Rough figures, taken from calculations and perturbed at random

α-Al2O3 (R-3c, rhombohedral), C_Al–La_Al pair / approximate HSE06 hybrid DFT (remark: C_Al–La_Al(-3) has rearranged away from the named sites) / (3-/2-) CTL above the VBM 6.46 eV
baddeleyite-type HfO2, V_Hf–V_O pair / approximate HSE06 hybrid DFT (remark: v_Hf–v_O(-4) may not be converged; v_Hf–v_O(-5) may not be converged; at or just beyond a band edge in HSE06) / (5-/4-) CTL above the VBM 5.4 eV